Output of a DFT surrogate for possibly hypothetical materials (not first-principles results).

6H-SiC (000-1) with a MgRh overlayer was studied in ML-r²SCAN with HSE06 band edges (remark: this method failed a lab check), where its n-type Schottky barrier equals 1.52 eV.